ML-r2SCAN predicts that Bi₃InMo₂O₁₂ (space group No. 15) has a vibrational free energy (600 K) of -78 meV/atom.